{"formula": "tetragonal LiCoB", "sg": "P4/nmm", "xc": "ML-r2SCAN+rVV10", "bulk modulus [GPa]": 68}
{"formula": "tetragonal Sr3Ta5TiNb2Ga5", "sg": "I4/mmm", "xc": "ML-DFT-r2SCAN", "predicted band gap Eg [eV]": 0.0}
{"formula": "amorphous Sb17As17Se66", "xc": "an ML model of a learned potential", "mass density ρm [g/cm^3]": 4.7}
{"formula": "cubic CoAsS", "sg": "P213", "xc": "ML-r2SCAN+rVV10", "predicted band gap Eg [eV]": 1.2}
{"formula": "LaFeO3", "sg": "Pnma", "case": "(100) surface", "xc": "ML-DFT-r2SCAN", "VBM depth below vacuum [eV]": 5.3}
{"formula": "orthorhombic CuPtIrS4", "sg": "Imma", "case": "phosphorus at the iridium position", "xc": "ML-r2SCAN with HSE06 band edges", "remark": "further charges may be stable", "(+/0) charge transition level above the VBM [eV]": 0.7}
{"formula": "a-SiO2 covered by Co3Lu", "xc": "ML-DFT-r2SCAN", "remark": "a learned potential made the glass; this method failed a lab check", "gate electrode EWF [eV]": 3.5}
{"formula": "tetragonal AgMgPS4", "sg": "I-4", "xc": "ML-r2SCAN+rVV10", "bulk modulus [GPa]": 37}
{"formula": "amorphous BiO0.6N0.6", "xc": "ML-r2SCAN with HSE06's shift", "remark": "a learned potential made the glass; this method failed a lab check", "predicted E_Tauc [eV]": 1.9}
{"formula": "CuTaF8", "sg": "I212121", "case": "Cu vacancy", "xc": "ML-DD-RSH-CAM", "remark": "further charges may be stable", "(+/0) charge transition level above the VBM [eV]": 2.7}
{"formula": "monoclinic BaPd2S4", "sg": "P21/m", "xc": "ML-DFT-r2SCAN", "remark": "without LO-TO splitting", "maximum zone-center phonon frequency (no LO-TO splitting) [cm^-1]": 467}
{"formula": "orthorhombic Ag6MgSn", "sg": "Amm2", "xc": "ML-DFT-r2SCAN", "Drude plasma frequency calculated with r2SCAN [eV]": 6.6}
{"formula": "monoclinic Ti2Sb3S (110)", "sg": "Pm", "xc": "ML-RPBE", "hydrogen adsorption energy calculated with the RPBE functional [eV]": -0.1}
{"formula": "amorphous Nb0.82Hf0.1B0.08O1.235N0.757", "xc": "ML-r2SCAN with HSE06's shift", "remark": "a learned potential made the glass; this method failed a lab check", "predicted E_Tauc [eV]": 3.1}
{"formula": "crystalline Ir3Ag on amorphous ZrO2", "xc": "ML-DFT-r2SCAN", "remark": "a learned potential made the glass", "work of adhesion Wad for rigid separation [J/m2]": 1.3}
{"formula": "Ca3ZnSb2N6", "sg": "P21", "case": "(001) surface", "xc": "ML-DFT-r2SCAN", "E_ads(H) from r2SCAN [eV]": -0.9}
{"formula": "orthorhombic Li6Be3CdAg2S8", "sg": "Pnma", "xc": "ML-DFT-r2SCAN", "ΔEf [eV/atom]": -1.1}
{"formula": "a-ZrO2 covered by Al", "xc": "ML-DFT-r2SCAN", "remark": "a learned potential made the glass", "work of adhesion Wad for rigid separation [J/m2]": 2.1}
{"formula": "BaSnO3/LaLuxY1−xO3 (x = 0.75) heterostructure, strained to KTaO3 (001)", "xc": "an ML model of a dielectric-dependent hybrid+SOC", "remark": "this method failed a lab check", "conduction band offset Ec(LaLu0.75Y0.25O3) − Ec(BaSnO3) [eV]": 3.9}
{"formula": "triclinic MgAlBO4", "sg": "P1", "xc": "ML-DFT-r2SCAN", "effective hole mass [m_e]": 6}
{"formula": "amorphous C34H46Si15Mg5 at 2.733 g/cm³", "xc": "ML-r2SCAN+rVV10", "remark": "a learned potential made the glass", "formation energy E_f [eV/atom]": 0.1}
{"formula": "Zn(0001)/single-layer α-In2Se3 (octahedral In down) contact", "xc": "ML-r2SCAN+rVV10 with HSE06 band edges", "remark": "this method failed a lab check", "n-type Schottky barrier height [eV]": -0.5}
{"formula": "orthorhombic CoCuIn6 (101)", "sg": "Pmn21", "xc": "ML-DFT-r2SCAN", "E_ads(F) from r2SCAN [eV]": -0.8}
{"formula": "monoclinic K2ZnBi2Te5", "sg": "P21/m", "xc": "ML-HSEsol", "ΔEf [eV/atom]": -0.6}